According to ML-r²SCAN+rVV10, a-Ba0.58Ta0.42O1.63 (remark: a learned potential made the glass) has an energy of formation ΔE_f of -3.2 eV/atom.

At the ML-r²SCAN+rVV10 level, amorphous silicon magnesium oxynitride (Mg/(Si+Mg) = 0.37, N/(N+O) = 0.83) (remark: a learned potential made the glass) shows an energy of formation ΔE_f of -1.4 eV/atom.

According to ML-r²SCAN+rVV10, amorphous silicon boron yttrium oxynitride (B/(Si+B+Y) = 0.31, Y/(Si+B+Y) = 0.09, N/(N+O) = 0.56) (remark: a learned potential made the glass) has an energy of formation ΔE_f of -1.8 eV/atom.

At the ML-r²SCAN+rVV10 level, amorphous silicon strontium oxynitride (Sr/(Si+Sr) = 0.31, N/(N+O) = 0.38) (remark: a learned potential made the glass) shows an energy of formation ΔE_f of -2.4 eV/atom.

At the ML-r²SCAN level, Fe0.92La0.05Zr0.02P0.01 metallic glass (remark: a learned potential made the glass) shows an energy of formation ΔE_f of 0.1 eV/atom.

At the ML-r²SCAN+rVV10 level, a-In0.56Sn0.26Zn0.18O1.54 (remark: a learned potential made the glass) shows an energy of formation ΔE_f of -1.7 eV/atom.

At the ML-r²SCAN+rVV10 level, amorphous aluminum hafnium silicon oxynitride (Hf/(Al+Hf+Si) = 0.41, Si/(Al+Hf+Si) = 0.16, N/(N+O) = 0.48) (remark: a learned potential made the glass) shows an energy of formation ΔE_f of -2.4 eV/atom.

At the ML-r²SCAN+rVV10 level, amorphous Hf66Al20Bi14 oxynitride with 10% N (remark: a learned potential made the glass) shows an energy of formation ΔE_f of -3.1 eV/atom.

At the ML-r²SCAN+rVV10 level, a-Al0.13Ir0.11Si0.42C0.34 (mass density 2.866 g cm⁻³) (remark: a learned potential made the glass) shows an energy of formation ΔE_f of 0.0 eV/atom.

According to ML-r²SCAN+rVV10, amorphous zirconium yttrium oxynitride (Y/(Zr+Y) = 0.44, N/(N+O) = 0.9) (remark: a learned potential made the glass) has an energy of formation ΔE_f of -2.0 eV/atom.

According to ML-r²SCAN+rVV10, a-Si0.14Se0.86 (remark: a learned potential made the glass) has an energy of formation ΔE_f of -0.1 eV/atom.

According to ML-r²SCAN, Fe0.68Co0.03P0.29 metallic glass (remark: a learned potential made the glass) has an energy of formation ΔE_f of -0.2 eV/atom.

At the ML-r²SCAN+rVV10 level, a-Y0.42Hf0.39Ta0.19O1.885 (remark: a learned potential made the glass) shows an energy of formation ΔE_f of -3.7 eV/atom.

According to ML-r²SCAN+rVV10, a-Sn0.66Ge0.34O2 (remark: a learned potential made the glass) has an energy of formation ΔE_f of -1.7 eV/atom.

According to ML-r²SCAN+rVV10, a-C-H (12 at.% H, balance C, mass density 2.391 g cm⁻³) (remark: a learned potential made the glass) has an energy of formation ΔE_f of 0.5 eV/atom.

At the ML-r²SCAN+rVV10 level, a-Ti0.22Zr0.06Si0.72 (mass density 2.391 g cm⁻³) (remark: a learned potential made the glass) shows an energy of formation ΔE_f of -0.1 eV/atom.

According to ML-r²SCAN+rVV10, a-Ta0.49Al0.43Si0.08O2.03 (remark: a learned potential made the glass) has an energy of formation ΔE_f of -3.1 eV/atom.

At the ML-r²SCAN+rVV10 level, amorphous hafnium strontium oxynitride (Sr/(Hf+Sr) = 0.31, N/(N+O) = 0.29) (remark: a learned potential made the glass) shows an energy of formation ΔE_f of -3.0 eV/atom.

At the ML-r²SCAN+rVV10 level, La0.83Ag0.17 metallic glass (remark: a learned potential made the glass) shows an energy of formation ΔE_f of -0.1 eV/atom.

According to ML-r²SCAN+rVV10, amorphous Zr57La29Ti14 oxide (remark: a learned potential made the glass) has an energy of formation ΔE_f of -3.7 eV/atom.

According to ML-r²SCAN+rVV10, a-Y0.58Zr0.29Hf0.13O1.71 (remark: a learned potential made the glass) has an energy of formation ΔE_f of -3.8 eV/atom.

At the ML-r²SCAN+rVV10 level, a-Ge0.13Sb0.25P0.14Te0.48 (remark: a learned potential made the glass) shows an energy of formation ΔE_f of 0.1 eV/atom.

At the ML-r²SCAN+rVV10 level, a-Al0.92Zn0.08O1.46 (remark: a learned potential made the glass) shows an energy of formation ΔE_f of -3.1 eV/atom.

At the ML-r²SCAN+rVV10 level, a-Zr0.55La0.24Hf0.21O1.88 (remark: a learned potential made the glass) shows an energy of formation ΔE_f of -3.7 eV/atom.